{"formula": "monoclinic CaSiSr", "sg": "P21/m, #11", "xc": "ML-r²SCAN", "hole mass [m_e]": 0.92}